* Mg₃In (space group P2₁), V_{Mg} migration, path: the easiest: ML-r²SCAN on a learned potential's paths migration barrier 0.4 eV
* Cu₆NbVTe₈ (space group P4̄2m), Zr_{Nb} defect: ML-HSE (remark: further charges may be stable) transition level above valence band (0/-1) 0.0 eV
* 65.9TiO₂·15.6B₂O₃·18.5HfO₂ glass: ML-r²SCAN+rVV10 (remark: a learned potential made the glass) Young's modulus 108 GPa
* monoclinic C₂H₈AuBrN₄S₂ (space group C2/c), gold antisite on the nitrogen site: ML-r²SCAN with HSE06 band edges (remark: further charges may be stable) transition level above valence band (0/-1) 2.5 eV
* Ti₂AlC–O-terminated diamond(001) interface: ML-r²SCAN with HSE06 band edges (remark: this method failed a lab check) electron barrier 3.5 eV
* TiTa₂ (space group P2₁/m), (101) slab: ML-r²SCAN+rVV10 work function 4.0 eV
* SiB2N3 (space group P-6), (12-31) surface, from the bulk band edges: ML-r²SCAN ionization potential 5.6 eV
* hafnium(0001)/single-layer molybdenum diselenide: ML-r²SCAN+rVV10 with HSE06 band edges (remark: this method failed a lab check) electron barrier 0.8 eV